1. Sr3ScInSb4 (Pmn21, orthorhombic), (110) surface plane: ML-r2SCAN ionisation energy 3.88 eV
2. CaMg3(P2O7)2 (P21/c, monoclinic): ML-r2SCAN (remark: without LO-TO splitting) top zone-centre optical mode 1239 1/cm
3. ZrC/Si(111) metal-semiconductor junction, with In segregated at the interface: ML-r2SCAN interfacial energy σ 0.83 J/m^2
4. Ag3SF2 (Immm), (010) surface: ML-RPBE RPBE-calculated chlorine adsorption energy ΔE_Cl* 0.30 eV
5. ZrSiSe–single-layer MoS2 interface: ML-r2SCAN+rVV10 with HSE06 band edges (remark: this method failed a lab check) n-type barrier height 0.81 eV
6. Ti3S (Cmc21, orthorhombic): ML-HSE06 predicted energy band gap 0.00 eV
7. CsPt2Zn (R-3m, rhombohedral): ML-r2SCAN formation energy from the elements -0.28 eV per atom
8. As(01-12)–single-layer InSe interface: ML-r2SCAN+rVV10 with HSE06 band edges (remark: this method failed a lab check) n-type barrier height 0.43 eV
9. Sr (Im-3m), dilute Cu solute: ML-r2SCAN solution energy E_sol (elemental solute reference) 0.91 eV
10. bcc Ta, dilute limit of Nb doping: ML-r2SCAN solution energy E_sol (elemental solute reference) 0.06 eV
11. glassy 66.1Al2O3·11La2O3·16.5GeO2·6.4Y2O3: ML-r2SCAN (remark: a learned potential made the glass) formation energy per atom -3.16 eV per atom
12. glassy 93.6SiO2·4.8B2O3·1.6Al2O3: ML-r2SCAN+rVV10 (remark: a learned potential made the glass) formation energy per atom -2.94 eV per atom
13. Ag2MgAuF7 (Imma, orthorhombic), neutral F-site vacancy, F-rich: ML-r2SCAN formation energy E_f 2.64 eV
14. amorphous La0.7Ti0.3ONb0.43 deposited on GaN: ML-r2SCAN with hybrid band edges (remark: a learned potential made the glass; this method failed a lab check) electron injection barrier 1.02 eV
15. crystalline NiN gate electrode on amorphous ZrO2: ML-r2SCAN (remark: a learned potential made the glass; this method failed a lab check) effective work function 4.33 eV
16. AgClF (C2/c, monoclinic): ML-r2SCAN conduction-band effective mass 1.02 m_e